Values estimated by a neural network for materials that may not exist (not first-principles results)

Y7Lu2MoN11 [#5]
functional: ML-r2SCAN meta-GGA
elastic shear modulus: 115 GPa

Hf4Zr2ScMoN8 [#186]
functional: ML-r2SCAN meta-GGA
elastic shear modulus: 162 GPa